crystal  space group  method  result
K3Y4Lu9Te15Se6  P-1  ML-r2SCAN+rVV10  energy offset of the second conduction band from the first 0.14 eV
RbEuCuH4  P21/m  ML-r2SCAN meta-GGA  E(VB) − E(VB−1) in the spin channel of the valence-band maximum 0.002 eV
IrRhSr₂O₄  Amm2  ML-r2SCAN meta-GGA  density of states at the Fermi energy 0.291 per eV per atom
CaMg3(CO3)4  R32  ML-r2SCAN + spin-orbit coupling  Eg (r2SCAN+SOC) 5.75 eV